Surrogate-model predictions

## iridium(110) [Fm-3m]/mercuric fluoride (110) [Fm-3m]
surrogate r2SCAN+rVV10 results
remark: this method failed a lab check: work of separation
work of separation: 2.34 J/m²

## iridium(001)–zinc aluminate (001) (spinel structure) interface
surrogate r2SCAN+rVV10 results
remark: this method failed a lab check: a work of adhesion's change between two substrates
work of separation: 1.24 J/m²

## nickel monosilicide (111) [Pnma]/neodymium oxide (01-11) [P-3m1]
surrogate r2SCAN+rVV10 results
remark: this method failed a lab check: work of separation
work of separation: 1.53 J/m²

## P2/c MgWO4(110) on R-3 CaMgC2O6(10-14)
surrogate r2SCAN+rVV10 results
work of separation: 1.16 J/m²

## nickel antimonide (0001) [P6_3/mmc]/nickel subsulfide (10-11) [R32]
surrogate r2SCAN+rVV10 results
work of separation: 2.4 J/m²

## cadmium(0001)–Mo-terminated dimolybdenum boride (001) (CuAl2 structure) interface
surrogate r2SCAN+rVV10 results
remark: this method has passed no lab check, and failed one on pairs that react
work of separation: 2.66 J/m²

## VRh3(100) [Pm-3m]/sodium telluride (111) [Fm-3m]
surrogate r2SCAN+rVV10 results
remark: this method failed a lab check: work of separation
work of separation: 1.01 J/m²

## Ru2B3(10-12) [P6_3/mmc]/tellurium(10-10) [P3_121]
surrogate r2SCAN+rVV10 results
remark: this method failed a lab check: work of separation
work of separation: 2.04 J/m²